Learned estimates of DFT results for materials that may not exist:

We ran ML-r2SCAN+rVV10 on a Cu (111)/BaS3 (100) stack (remark: this method failed a lab check) and found that its work of separation is 1.5 J/m².

We ran ML-r2SCAN+rVV10 on a rock-salt NbN (100)/Au2O3 (110) stack (remark: this method failed a lab check) and found that its work of separation is 4.8 J/m².

When an Y3Ge5 (010)/cubic TaN (100) stack, coincidence cell 2 is calculated with ML-r2SCAN+rVV10 (remark: this method failed a lab check), the work of separation is 1.6 J/m².

We ran ML-r2SCAN+rVV10 on a MoSi2 (101)/AgIn5Se8 (001) stack (remark: this method failed a lab check) and found that its work of separation is 0.8 J/m².

We ran ML-r2SCAN+rVV10 on a Cu2CdSnS4 (001)/SiS2 (010) stack (remark: this method failed a lab check) and found that its work of separation is 0.3 J/m².

We ran ML-r2SCAN+rVV10 on Fm-3m Ag(111) on P42/mnm IrO2(110) (remark: this method failed a lab check) and found that its work of separation is 1.8 J/m².

When an AlGaAs2 (112) [zincblende (110)]/BiOCl (001) stack, coincidence cell 2 is calculated with ML-r2SCAN+rVV10 (remark: this method failed a lab check), the work of separation is 0.2 J/m².

When Pnma LaYO3(110) on R-3m Ba3P2O8(01-15) is calculated with ML-r2SCAN+rVV10 (remark: this method failed a lab check), the work of separation is 1.3 J/m².

We ran ML-r2SCAN+rVV10 on a PtCoO2 (0001)/Ti5Te4 (110) stack (remark: this method failed a lab check) and found that its work of separation is 3.8 J/m².

We ran ML-r2SCAN+rVV10 on Pnma Fe3C(110) on P4mm BaTiO3(100) (remark: this method failed a lab check) and found that its work of separation is 2.3 J/m².

We ran ML-r2SCAN+rVV10 on a CdZnTe2 (001) [zincblende (100)]/Y2C (0001) stack (remark: this method failed a lab check) and found that its work of separation is 2.0 J/m².

We ran ML-r2SCAN+rVV10 on a NbC (100)/Ca4As2O (101) stack (remark: this method failed a lab check) and found that its work of separation is 1.0 J/m².